# Properties predicted by machine learning for materials that may not exist (not calculations)

| compound | space group | system | method | remark | result |
|---|---|---|---|---|---|
| GaN–Be0.6Ge0.4O1.2N0.13 interface | - | - | ML-r2SCAN with hybrid band edges | a learned potential made the glass; this method failed a lab check | electron barrier height 1.68 eV |
| Ca2GeSe4 | No. 62 | - | ML-r2SCAN+rVV10 | - | shear modulus G 16.2 GPa |
| NaSbO3/BiAlxGa1−xO3 (x = 0.75) heterojunction grown on KTaO3(001) | - | - | an ML model of a dielectric-dependent hybrid + spin-orbit coupling | this method failed a lab check | ΔE_v (NaSbO3 relative to BiAl0.75Ga0.25O3) -1.23 eV |
| Mg2BeZnSe4 | No. 121 | Va_Mg, Δμ at the growth limit of lowest defect ΔH_f | ML-r2SCAN+rVV10 with HSE06 band edges | further charges may be stable | formation energy with the Fermi level at midgap 1.15 eV |
| Mg5ZrAg6 | No. 71 | (112) face | ML-r2SCAN | - | electron work function 3.92 eV |
| amorphous Sn20As8S53Te19 | - | - | ML-r2SCAN+D3 | a learned potential made the glass | energy of formation -0.14 eV atom⁻¹ |
| glassy Sr0.52Si0.48O1.04N0.29 | - | - | ML-HSE06 | a learned potential made the glass | predicted E_gap (incl. tail states) 3.93 eV |
| AgMg(110) on Mo2N(101) (anti-anatase structure) | - | - | ML-r2SCAN+rVV10 | this method failed a lab check | separation work 2.29 J m⁻² |
| β-Al1.25In0.5Ga0.25O3/β-Al1.5In0.25Ga0.25O3 heterojunction grown on β-Al0.5In0.25Ga1.25O3(−201) | - | - | an ML model of a dielectric-dependent hybrid + spin-orbit coupling | this method failed a lab check | ΔE_c (β-Al1.5In0.25Ga0.25O3 relative to β-Al1.25In0.5Ga0.25O3) 0.33 eV |
| NaCu2PbO | No. 99 | (001) face | ML-r2SCAN+rVV10 | - | electron work function 2.97 eV |
| Y6WO12 | No. 148 | evaluated at temperature T = 300 K | ML-r2SCAN | - | isotopically pure lattice thermal conductivity 4.7 W m⁻¹ K⁻¹ |
| Ca4LaMg5 | No. 15 | - | ML-r2SCAN | - | Drude plasma frequency 2.94 eV |
| Ca2AgNiBi2 | No. 26 | - | ML-r2SCAN | - | bulk modulus 54 GPa |
| Sr6Mg11F34 | No. 2 | - | ML-r2SCAN | - | bulk modulus 78 GPa |
| BaCo2Si2 | No. 139 | - | ML-r2SCAN | - | bulk modulus 68 GPa |
| PtSi/GaN(000-1) contact | - | - | ML-r2SCAN | - | interfacial energy 1.09 J m⁻² |